Estimates for ideal, clean interfaces

| formula | theory | remark | result |
|---|---|---|---|
| Cd(0001) coating on MoSi2(101) (molybdenum disilicide type) | estimated r²SCAN+rVV10 | this method has passed no lab check, and failed one on pairs that react | work of separation (WoS) 1.5 J m⁻² |
| SrTiO3(100)/CaHBr(001) interface | estimated r²SCAN+rVV10 | - | work of interfacial separation 0.4 J m⁻² |
| rhombohedral Ga2O3(10-11)/BeO(10-10) interface | estimated r²SCAN+rVV10 | - | work of interfacial separation 2.5 J m⁻² |
| Y4C5(110)/Nb2O5(111) interface | estimated r²SCAN+rVV10 | this method failed a lab check: work of separation | work of interfacial separation 2.3 J m⁻² |
| P42/mnm TaO2(100) on Pm-3m TmAu(111) | estimated r²SCAN+rVV10 | - | work of interfacial separation 2 J m⁻² |
| Mn2Au(001)/Fe3Al(100) interface | estimated r²SCAN+rVV10 | - | work of interfacial separation 4.1 J m⁻² |
| Fddd TiGe2(001) on R-3 SbI3(0001) | estimated r²SCAN+rVV10 | this method failed a lab check: work of separation | work of interfacial separation 0.5 J m⁻² |
| Fm-3m ThP(100) on P63/mmc YCuO2(11-20) | estimated r²SCAN+rVV10 | this method failed a lab check: work of separation | work of interfacial separation 1.7 J m⁻² |
| Fm-3m BaS(100) on P212121 Ag2SiO3(001) | estimated r²SCAN+rVV10 | - | work of interfacial separation 1.2 J m⁻² |
| CdP2(010)/ZnO(10-10) interface | estimated r²SCAN+rVV10 | - | work of interfacial separation 0.9 J m⁻² |
| YPd3(111)/TiTe2(0001) interface | estimated r²SCAN+rVV10 | - | work of interfacial separation 1.5 J m⁻² |
| Bi2SiO5(100)/AlGa3N4(010) [wurtzite (11-20)] interface | estimated r²SCAN+rVV10 | - | work of interfacial separation 2.9 J m⁻² |
| NiB(111)/Rb2O(111) interface | estimated r²SCAN+rVV10 | this method failed a lab check: work of separation | work of interfacial separation 0.7 J m⁻² |
| KCuO2(110)/ZnSe(110) interface | estimated r²SCAN+rVV10 | - | work of interfacial separation 0.5 J m⁻² |
| Bi2MgO6(100)/SrZnF4(101) interface | estimated r²SCAN+rVV10 | - | work of interfacial separation 1 J m⁻² |
| P213 OsSi(100) on P-3m1 Sm2O2S(0001) | estimated r²SCAN+rVV10 | - | work of interfacial separation 2 J m⁻² |
| SrMg(100)/Ac(100) interface | estimated r²SCAN+rVV10 | - | work of interfacial separation 1.7 J m⁻² |
| PtSb(10-10)/RbLaS2(10-11) interface | estimated r²SCAN+rVV10 | this method failed a lab check: work of separation | work of interfacial separation 0.4 J m⁻² |
| Cd(0001) on LiF(001) (rock salt structure) | estimated r²SCAN+rVV10 | this method failed a lab check: a work of adhesion's change between two substrates | work of separation (WoS) 0.3 J m⁻² |
| TiTc(111)/BaF2(111) interface | estimated r²SCAN+rVV10 | this method failed a lab check: work of separation | work of interfacial separation 1.4 J m⁻² |
| PdCoO2(01-12)/NaNO3(11-20) interface | estimated r²SCAN+rVV10 | this method failed a lab check: work of separation | work of interfacial separation 0.8 J m⁻² |
| P63/mmc Lu(10-11) on P63/mmc Tm(10-11) | estimated r²SCAN+rVV10 | - | work of interfacial separation 2.6 J m⁻² |
| TbMg(100)/TaN(10-11) (P-6m2) interface | estimated r²SCAN+rVV10 | - | work of interfacial separation 3.5 J m⁻² |
| Pm-3m YbHg(111) on Cmcm CaTi2O4(010) | estimated r²SCAN+rVV10 | - | work of interfacial separation 1.8 J m⁻² |
| β-Co(110)/Pd3S(111) interface | estimated r²SCAN+rVV10 | - | work of interfacial separation 3.2 J m⁻² |
| BeO2H2(001)/RuSi(110) interface | estimated r²SCAN+rVV10 | - | work of interfacial separation 0.4 J m⁻² |
| CuInS2(101)/cubic PbTiO3(110) interface | estimated r²SCAN+rVV10 | - | work of interfacial separation 0.7 J m⁻² |
| La2Zr2O7(110)/MgSc2S4(110) interface | estimated r²SCAN+rVV10 | - | work of interfacial separation 0.8 J m⁻² |
| Pm-3m HfRu(100) on P63/mmc WSe2(0001) | estimated r²SCAN+rVV10 | this method failed a lab check: work of separation | work of interfacial separation 1.5 J m⁻² |
| CoGa3(100)/ZnO(10-10) interface | estimated r²SCAN+rVV10 | this method failed a lab check: work of separation | work of interfacial separation 1.5 J m⁻² |
| RbBr(100)/Lu2Ti2O7(100) interface | estimated r²SCAN+rVV10 | - | work of interfacial separation 0.7 J m⁻² |
| YB12(110)/LaZn(110) interface | estimated r²SCAN+rVV10 | - | work of interfacial separation 3.6 J m⁻² |